At the ML-DFT-r2SCAN level, a crystalline IrNi/HfSiO4 stack, with 2 O/nm² at the interface (remark: a learned potential made the glass) shows a unrelaxed work of separation of 0.98 J/m².

According to ML-DFT-r2SCAN, a crystalline NbZrC2/HfO2 stack, with 4.5 O/nm² at the interface (remark: a learned potential made the glass) has a unrelaxed work of separation of 3.19 J/m².

According to ML-DFT-r2SCAN, a TaY/Al2O3 stack, with 4.5 O/nm² at the interface (remark: a learned potential made the glass) has a unrelaxed work of separation of 3.16 J/m².

At the ML-DFT-r2SCAN level, a Rh3Lu/ZrO2 stack (remark: a learned potential made the glass) shows a unrelaxed work of separation of 3.11 J/m².

At the ML-DFT-r2SCAN level, a Cu3Lu/HfSiO4 stack (remark: a learned potential made the glass) shows a unrelaxed work of separation of 1.92 J/m².

According to ML-DFT-r2SCAN, a TcP/Al2O3 stack (remark: a learned potential made the glass) has a unrelaxed work of separation of 0.93 J/m².

At the ML-DFT-r2SCAN level, largely disordered Y3Tl on amorphous HfO2 (remark: a learned potential made the glass) shows a unrelaxed work of separation of 3.98 J/m².

At the ML-DFT-r2SCAN level, crystalline W3YC4 on amorphous HfO2 with 7 O/nm² between them (remark: a learned potential made the glass) shows a unrelaxed work of separation of 2.92 J/m².

At the ML-DFT-r2SCAN level, an Ag3Si/HfO2 stack, with 7 O/nm² at the interface (remark: a learned potential made the glass) shows a unrelaxed work of separation of 3.60 J/m².

At the ML-DFT-r2SCAN level, a crystalline MoTiC2/ZrO2 stack (remark: a learned potential made the glass) shows a unrelaxed work of separation of 1.48 J/m².

At the ML-DFT-r2SCAN level, a Re3Ta/ZrO2 stack (remark: a learned potential made the glass) shows a unrelaxed work of separation of 3.35 J/m².

According to ML-DFT-r2SCAN, a LaMg/HfO2 stack (remark: a learned potential made the glass) has a unrelaxed work of separation of 2.74 J/m².

According to ML-DFT-r2SCAN, largely disordered NiSr on amorphous HfSiO4 with 4.5 O/nm² between them (remark: a learned potential made the glass) has a unrelaxed work of separation of 2.22 J/m².

At the ML-DFT-r2SCAN level, a largely disordered Ru3Lu/SiO2 stack (remark: a learned potential made the glass) shows a unrelaxed work of separation of 2.76 J/m².

At the ML-DFT-r2SCAN level, a crystalline Ti3Pt/ZrO2 stack, with 4.5 O/nm² at the interface (remark: a learned potential made the glass) shows a unrelaxed work of separation of 4.36 J/m².

At the ML-DFT-r2SCAN level, a Rh/ZrO2 stack (remark: a learned potential made the glass) shows a unrelaxed work of separation of 1.76 J/m².

According to ML-DFT-r2SCAN, a crystalline Ta3MoN4/Al2O3 stack (remark: a learned potential made the glass) has a unrelaxed work of separation of 1.06 J/m².

At the ML-DFT-r2SCAN level, largely disordered TcPb on amorphous ZrO2 (remark: a learned potential made the glass) shows a unrelaxed work of separation of 0.49 J/m².

At the ML-DFT-r2SCAN level, an In3Ru/ZrO2 stack, with 4.5 O/nm² at the interface (remark: a learned potential made the glass) shows a unrelaxed work of separation of 2.16 J/m².

At the ML-DFT-r2SCAN level, Sb3Ni on amorphous HfO2 (remark: a learned potential made the glass) shows a unrelaxed work of separation of 0.28 J/m².

According to ML-DFT-r2SCAN, a crystalline Mo3ScN4/HfO2 stack (remark: a learned potential made the glass) has a unrelaxed work of separation of 2.17 J/m².

According to ML-DFT-r2SCAN, a PbTc/HfO2 stack (remark: a learned potential made the glass) has a unrelaxed work of separation of 0.26 J/m².

At the ML-DFT-r2SCAN level, a crystalline RuTa/HfO2 stack, with 4.5 O/nm² at the interface (remark: a learned potential made the glass) shows a unrelaxed work of separation of 3.25 J/m².

According to ML-DFT-r2SCAN, crystalline W3CoC4 on amorphous Al2O3 (remark: a learned potential made the glass) has a unrelaxed work of separation of 1.03 J/m².

At the ML-DFT-r2SCAN level, an InCr/Al2O3 stack (remark: a learned potential made the glass) shows a unrelaxed work of separation of 0.47 J/m².

At the ML-DFT-r2SCAN level, a crystalline HfAlC2/Al2O3 stack (remark: a learned potential made the glass) shows a unrelaxed work of separation of 2.94 J/m².

At the ML-DFT-r2SCAN level, an AgCr/SiO2 stack (remark: a learned potential made the glass) shows a unrelaxed work of separation of 0.25 J/m².

According to ML-DFT-r2SCAN, crystalline MoNbN2 on amorphous Al2O3 (remark: a learned potential made the glass) has a unrelaxed work of separation of 1.61 J/m².

At the ML-DFT-r2SCAN level, a Lu3Fe/ZrO2 stack (remark: a learned potential made the glass) shows a unrelaxed work of separation of 4.37 J/m².

At the ML-DFT-r2SCAN level, a Hf3Al/ZrO2 stack (remark: a learned potential made the glass) shows a unrelaxed work of separation of 4.01 J/m².

At the ML-DFT-r2SCAN level, AgIr on amorphous HfSiO4 (remark: a learned potential made the glass) shows a unrelaxed work of separation of 0.43 J/m².

According to ML-DFT-r2SCAN, crystalline TaTiRe2 on amorphous ZrO2 (remark: a learned potential made the glass) has a unrelaxed work of separation of 3.82 J/m².